Machine-learning estimates for possibly hypothetical materials

Calculations on hexagonal Ga2 Te3 in #169 with ML-r²SCAN+rVV10 yield a predicted smallest direct gap of 1.05 eV. Calculations on substitutional lanthanum on the mercury site in cubic Hg1 S1 in #216 (at the defect's most favorable μ limit) with ML-r²SCAN+rVV10 with HSE06 band edges (remark: further charges may be stable) yield a formation energy E_f of the defect with charge +1 for a Fermi level at the top of the valence band of 0.50 eV.